Surrogate-model predictions

| compound | functional | remark | result |
|---|---|---|---|
| Nb3Se4(11-20) (P63/m)/HfO2(001) (P42/nmc) | surrogate r2SCAN+rVV10 | this method failed a lab check: work of separation | separation work 0.9 J/m2 |
| Rh(001) on Hf-ended HfB2(0001) (aluminium diboride structure) | surrogate r2SCAN+rVV10 | this method has passed no lab check, and failed one on pairs that react | ideal work of separation (W_sep) 6.6 J/m2 |
| Mo(111) (Im-3m)/RbLaO2(10-14) (R-3m) | surrogate r2SCAN+rVV10 | this method failed a lab check: work of separation | separation work 1.3 J/m2 |
| Y2C(0001) (R-3m)/PtTe2(0001) (P-3m1) | surrogate r2SCAN+rVV10 | - | separation work 2 J/m2 |
| Mo3B2(110) (P4/mbm)/Ti5Si3(10-10) (P63/mcm) | surrogate r2SCAN+rVV10 | - | separation work 5.6 J/m2 |
| Fm-3m Pb(111) on R-3m TlBiS2(10-14) | surrogate r2SCAN+rVV10 | this method failed a lab check: work of separation | separation work 0.6 J/m2 |
| C(0001) (P63/mmc)/ZrTe(11-20) (P-6m2) | surrogate r2SCAN+rVV10 | - | separation work 0.4 J/m2 |
| FeAl3Si2(100) (Pbcn)/BeSe(110) (F-43m) | surrogate r2SCAN+rVV10 | this method failed a lab check: work of separation | separation work 0.8 J/m2 |
| Fm-3m Na2O(111) on P21/c GeS2(001) | surrogate r2SCAN+rVV10 | - | separation work 0.3 J/m2 |
| ZrRh3(100) (Pm-3m)/NbIr(100) (P4/mmm) | surrogate r2SCAN+rVV10 | - | separation work 4.8 J/m2 |
| Pr(0001) (P63/mmc)/TiN(100) (Fm-3m) | surrogate r2SCAN+rVV10 | - | separation work 1.8 J/m2 |
| AgScO2(01-12) (R-3m)/SnSe2(0001) (P-3m1) | surrogate r2SCAN+rVV10 | - | separation work 0.5 J/m2 |
| LaB6(111) (Pm-3m)/LaPd3(100) (Pm-3m) | surrogate r2SCAN+rVV10 | - | separation work 2.4 J/m2 |
| ScTe(10-13) (P63/mmc)/CoGa(110) (Pm-3m) | surrogate r2SCAN+rVV10 | - | separation work 2.2 J/m2 |
| Fm-3m GeTe(110) on I-42d CuInSe2(103) | surrogate r2SCAN+rVV10 | - | separation work 0.6 J/m2 |
| LaCu2(0001) (P6/mmm)/AlSb(111)B (F-43m) | surrogate r2SCAN+rVV10 | this method failed a lab check: work of separation | separation work 1.9 J/m2 |
| Be(0001) on W2C(101) (ζ-Fe2N structure) | surrogate r2SCAN+rVV10 | this method has passed no lab check, and failed one on pairs that react | ideal work of separation (W_sep) 3.6 J/m2 |
| Mo(110) (Im-3m)/ZrO2(110) (Pca21) | surrogate r2SCAN+rVV10 | this method failed a lab check: work of separation | separation work 2 J/m2 |
| Cmcm YSi(001) on P42/n Nb3Si(100) | surrogate r2SCAN+rVV10 | - | separation work 2.9 J/m2 |
| ZrRh3(111) (Pm-3m)/MoSe2(0001) (P63/mmc) | surrogate r2SCAN+rVV10 | this method failed a lab check: work of separation | separation work 1.8 J/m2 |
| Pt2Si(100) (I4/mmm)/RuAl(110) (Pm-3m) | surrogate r2SCAN+rVV10 | - | separation work 3.6 J/m2 |
| TiRu(110) (Pm-3m)/HoRh(111) (Pm-3m) | surrogate r2SCAN+rVV10 | - | separation work 3.7 J/m2 |
| Bi2O2Te(101) (I4/mmm)/ZnS(111)B (F-43m) | surrogate r2SCAN+rVV10 | - | separation work 0.9 J/m2 |
| Nb4AlC3(0001) (P63/mmc)/Ti3Al(0001) (P63/mmc) | surrogate r2SCAN+rVV10 | - | separation work 4.5 J/m2 |
| V(100) (Im-3m)/NaBr(110) (Fm-3m) | surrogate r2SCAN+rVV10 | this method failed a lab check: work of separation | separation work 0.6 J/m2 |
| BeTe(111)B (F-43m)/Li2S(111) (Fm-3m) | surrogate r2SCAN+rVV10 | - | separation work 0.7 J/m2 |
| Ni(001) on Mo2C(101) (ζ-Fe2N structure) | surrogate r2SCAN+rVV10 | this method has passed no lab check, and failed one on pairs that react | ideal work of separation (W_sep) 4.3 J/m2 |
| TiN(001) on MoSi-ended Mo3Si(001) (A15 structure) | surrogate r2SCAN+rVV10 | this method has passed no lab check, and failed one on pairs that react | ideal work of separation (W_sep) 2.3 J/m2 |
| Hf(0001) on SrMoO4(112) (scheelite structure) | surrogate r2SCAN+rVV10 | this method failed a lab check: a work of adhesion's change between two substrates | ideal work of separation (W_sep) 2.4 J/m2 |
| MoTe2(0001) (P63/mmc)/BaCO3(001) (Pnma) | surrogate r2SCAN+rVV10 | - | separation work 0.3 J/m2 |
| Pb(111) (Fm-3m)/RuO2(110) (P42/mnm) | surrogate r2SCAN+rVV10 | - | separation work 1.5 J/m2 |
| LaTe(100) (Fm-3m)/Ni3S2(10-11) (R32) | surrogate r2SCAN+rVV10 | - | separation work 1.6 J/m2 |